Estimated by a model fitted to DFT

Calculations on Mn_i^+1 in SiC (P63mc) (4H) with estimated r2SCAN yield an energy barrier for diffusion (excluding formation) of 3.27 eV.
With ML-predicted HSE06, we obtain for the O monovacancy as a nearest neighbour of one Hf atom in place of a host Sn atom in rutile SnO2 (remark: shallow levels aren't counted) a +2/+1 thermodynamic level (from VBM) of 2.57 eV.
Calculations on substitutional Sn on the B site in the first coordination shell of a single Sr atom replacing B in cubic BN with ML-estimated HSE06 yield a pair binding energy (Sn_B(+1) + Sr_B(+1) → Sn_B–Sr_B(+2)) of 0.17 eV.
With estimated HSE06, we obtain for Mg at a site normally held by Ge immediately neighbouring Ca substituting for Ge in alpha-quartz GeO2 a reaction energy gain for Ca_Ge(0) + Mg_Ge(0) → Ca_Ge–Mg_Ge(0) of 2.82 eV.
With ML-HSE06, we obtain for the first-neighbour pair formed by the Be-on-Si substitution and In at a site normally held by Si in sinoite (Si2N2O) a binding energy (positive if they attract) (Be_Si(+1) + In_Si(0) → Be_Si–In_Si(+1)) of 1.12 eV.
Calculations on a nearest-neighbor pair of Sr substituting for Zr and a Re_Zr substitution in monoclinic ZrO2 with ML-HSE06 yield a binding energy when E_F lies at the conduction band's bottom of -0.51 eV.
Calculations on the Sc_Ti-Zn_Sr pair in tetragonal SrTiO3 with ML-predicted HSE06 (remark: shallow levels aren't counted) yield a ε(-1/-3) above the valence band maximum of 3.38 eV.
With ML-predicted HSE06, we obtain for an extra Cu atom between lattice sites and Hf occupying one Al site on neighbouring sites in θ-Al2O3 (C2/m) a binding energy in the neutral charge state of 2.04 eV.